{"compound": "Bi₂Al₆Sc₃AcO₁₈", "space_group": "P2/c", "method": "ML-r2SCAN meta-GGA", "high-frequency dielectric constant ε∞ (r2SCAN)": 3.93}
{"compound": "W₂LaAcRb₂Se₂O₁₆", "space_group": "Cm", "method": "ML-HSE06 hybrid DFT", "high-frequency dielectric constant ε∞": 3.22}